Neural-network predictions for possibly hypothetical materials:

compound  symmetry  functional  result
ZnxMg1−xSe (x = 0.875)/GaAs1−xSbx (x = 0.1875) heterojunction grown on GaAs(001)  -  ML-HSE06 + SOC  estimated Eg(GaAs0.8125Sb0.1875) 1.00 eV
rhombohedral MnSr2Ag2Sn2  No. 166  ML-DFT-r2SCAN  reflectance at a wavelength of 450 nm 49.8 %